Estimates, from a fitted model

# ML-estimated forbidden gap [eV]
Mg2 S3 Zn1: 4.31
Eu1.83Ta14.98Sb0.02O32: 0.24
Na1 Nb3 O12 Y4: 2.33
Hf2 S4 Se2 Ti1: 0.78
Ga1 I4 Na1: 3.28
Ga1 Ge3 K1 Se8: 2.27
MnO0.98S0.02: 3.76
Al0.12Ga0.3572Ir0.0228In0.5P: 1.94